Surrogate-model predictions

| crystal | symmetry | case | functional | migration barrier [eV] |
|---|---|---|---|---|
| Al2O3 | R-3c | Se migration by the interstitial mechanism, corundum, charge 0 | ML-DFT (r2SCAN) | 1.56 |
| zinc-blende GaSb | - | P_i migration, singly negative | ML-predicted DFT (r2SCAN) | 0.78 |